MgY<sub>2</sub>B<sub>10</sub>O<sub>19</sub> (C2), migration of the Mg vacancy, ion charge: 2, path: the easiest / ML-r²SCAN on a learned potential's paths / migration barrier: 2.61 eV
AcGaO3 (Pnma), O migration by the vacancy mechanism, charge: -2, path: the easiest / ML-r²SCAN on a learned potential's paths / migration barrier: 0.36 eV